Approximate values from a learned model (not first-principles results):

We ran ML-r²SCAN on KRhS$_{2}$ (R$\bar{3}$m) and found that its estimated band gap is 1.33 eV.
When a-Se$_{46}$As$_{30}$Sb$_{15}$Ge$_{9}$ is calculated with ML-r2SCAN+D3 (remark: a learned potential made the glass), the formation energy per atom is -0.06 eV per atom.
We ran ML-HSE06 with spin–orbit coupling on the junction between Ge and Ge$_{0.625}$Si$_{0.375}$ grown on Ge$_{0.9}$Sn$_{0.1}$(001) (remark: this method failed a lab check) and found that its conduction band offset E$_{c}$(Si$_{0.375}$Ge$_{0.625}$) − E$_{c}$(Ge) is -0.19 eV.
We ran ML-r²SCAN on RuIrSn$_{2}$ (Cmcm) and found that its electrical resistivity at 300 K is 24.3 μΩ cm.
When BiSbSe (Pbca) is calculated with ML-r²SCAN, the effective hole mass is 0.45 m_e.
We ran ML-HSE06 on SrBiBSe$_{4}$ (P$\bar{1}$) and found that its estimated band gap is 1.99 eV.
When Zr$_{3}$Si$_{2}$ on β-Ga$_{2}$O$_{3}$($\bar{2}$01) is calculated with ML-r²SCAN, the interfacial energy σ is -3.02 J m-2.
When a (101) slab of Sr$_{2}$BiI (I4$_{1}$/amd) (from the bulk band edges) is calculated with ML-HSE06, the ionization potential is 3.51 eV.
We ran ML-r2SCAN+rVV10 on a-Ta$_{2}$O$_{5}$–ZrO$_{2}$–WO$_{3}$ (53.8 mol% Ta$_{2}$O$_{5}$, 35.4 mol% ZrO$_{2}$, 10.8 mol% WO$_{3}$) (remark: a learned potential made the glass) and found that its Young's modulus of elasticity is 92 GPa.
We ran ML-r2SCAN and r2SCAN+rVV10 on ordered Sr$_{0.5}$Ca$_{0.5}$S (P2$_{1}$/c) and found that its high-frequency relative permittivity is 4.43.
When the junction between In$_{0.6875}$Ga$_{0.3125}$As$_{0.25}$P$_{0.75}$ and Hg$_{0.3125}$Mg$_{0.6875}$S$_{0.0625}$Se$_{0.125}$Te$_{0.8125}$ grown on MgSe$_{0.1875}$Te$_{0.8125}$(110) is calculated with ML-HSE06 with spin–orbit coupling (remark: this method failed a lab check), the valence band offset E$_{v}$(In$_{0.6875}$Ga$_{0.3125}$As$_{0.25}$P$_{0.75}$) − E$_{v}$(Hg$_{0.3125}$Mg$_{0.6875}$S$_{0.0625}$Se$_{0.125}$Te$_{0.8125}$) is 0.46 eV.
When Na$_{2}$RbCuF$_{8}$ (P$\bar{1}$) is calculated with ML-HSE06, the estimated band gap is 2.70 eV.
When the IrTe$_{2}$–monolayer BiOBr interface is calculated with ML-r2SCAN+rVV10, the unrelaxed interfacial cleavage energy is 0.23 J m-2.
When a (100) slab of NaCaO (P4/nmm) is calculated with ML-r²SCAN, the WF is 2.41 eV.
We ran ML-r²SCAN on Cs$_{2}$YLuMg$_{12}$S$_{16}$ (P3$_{2}$) and found that its direction-averaged phonon thermal conductivity of the isotopically pure crystal at 300 K from the Boltzmann transport equation with r2SCAN is 2.81 W/m-K.
When BeGaCo4SeF11 (P-4) is calculated with ML-r2SCAN+U, the estimated band gap is 2.99 eV.